Values estimated by a neural network for real and hypothetical materials (not simulated directly)

CeSeCl (space group P4/nmm, no. 129), 300 K / ML-r2SCAN+rVV10 / c-axis phonon thermal conductivity kph 2.53 W/(m·K)
FeSeO3 (space group P2_1/m, no. 11) / ML-r2SCAN+rVV10 / cohesive energy of the solid 4.34 eV per atom
VAg2Sn (space group P4/nmm, no. 129) / ML-r²SCAN / net magnetization 0.002 T
AlRhZrO5 (space group P6_3mc, no. 186) / ML-r²SCAN / hole effective mass in the ab plane 4.5 m0
In0.3125Ga0.6875As/Zn0.5625Cd0.3125Mg0.125Se on In0.375Ga0.625As(001) / ML-HSE06 with spin–orbit coupling / predicted band gap of Zn0.5625Cd0.3125Mg0.125Se 2.05 eV
BiAsS4 (space group C2/m, no. 12) / ML-r2SCAN with spin–orbit coupling / spin splitting of the valence band 0.00 meV
Sr2NCl (strontium nitride chloride) (space group R-3m, no. 166) / ML-r²SCAN / κ_min 0.734 W/(m·K)
Ag2HPO4 (silver hydrogen phosphate) (space group Pmn2_1, no. 31) / ML-DD-r2SCANH with spin-orbit coupling / Eg^dir − Eg (DD-r2SCANH) 0.204 eV
Zr4RuIr2Sn (space group R-3m, no. 166) / ML-r²SCAN / universal anisotropy index (5G_V/GR + KV/KR − 6) 1.35
La2SrRh4Si3 (space group P-4m2, no. 115) / ML-r²SCAN / elastic tensor component C12 94 GPa
CaTi4ZnFe2Pd4 (space group R-3m, no. 166) / ML-r²SCAN / maximum plasma energy ħω_p 2.92 eV
CaHf2N3 (space group Pnma) / ML-r²SCAN / ρ × λ (best axis) 16.0 ×10⁻¹⁶ Ω m²